Machine-learning estimates, not calculations

## rhombohedral RbLuS₂(0001)/cubic AlAs(110) junction
ML-predicted r²SCAN+rVV10 results
W_sep: 0.22 J m⁻²

## orthorhombic Y₄C₅(010)/trigonal SiO₂(011̄1) junction
ML-predicted r²SCAN+rVV10 results
remark: this method failed a lab check: work of separation
W_sep: 2.81 J m⁻²

## I-42d ZnSnAs2(100) on I-4 ZnGa2Te4(100)
ML-predicted r²SCAN+rVV10 results
W_sep: 0.71 J m⁻²

## P63/mmc RhTe(10-10) on Pm-3m BaSnO3(100)
ML-predicted r²SCAN+rVV10 results
remark: this method failed a lab check: work of separation
W_sep: 0.45 J m⁻²